Estimates, from a fitted model

For each compound: ML-estimated band-gap energy [eV]; ML-estimated thermal conductivity [W/(m K)]
Sr5Re3PO18 (P6_3cm, no. 185) | 2.79 1.76
Bi0.96Na0.04FeO3 | 2.22 3.41
HoCr0.82Fe0.18O3 (Pnma, no. 62) | 2.44 3.39
Cs2Ag0.8Na0.2AuCl6 | 1.61 0.59
FeBiO2Br | 1.90 1.64
ScH3 | 2.38 12.3
In0.01Al0.99BS3 | 3.43 3.26
Te2C | 1.70 4.60